Calculated results with some random noise added

crystal  symmetry  case  method  binding energy E_b (E_F = E_v + E_g/2, > 0 is attractive) [eV]
4H-SiC  P63mc  B on C's site next to interstitial H  approximate DFT-HSE06  1.5